Surrogate-model predictions

Within ML-HSE06, the C_i-Mn_i pair in h-BN in P63/mmc (remark: shallow levels aren't counted) is found to have a 0/-1 level, VBM-referenced of 3.97 eV.

Within estimated HSE06, In on Hf's site next to Si on Hf's site in polar orthorhombic HfO2 is found to have a neutral binding energy of 0.81 eV.